Machine-learning estimates, not calculations

* 4H-SiC, aluminum-phosphorus pair (Al_C–P_Si): ML-estimated HSE (remark: shallow levels aren't counted) (+1/0) charge transition level above the VBM 0.9 eV
* monoclinic HfO2 in P21/c, B on Hf's site next to Ti on Hf's site: ML-predicted HSE (remark: shallow levels aren't counted) (-2/-3) charge transition level above the VBM 5.24 eV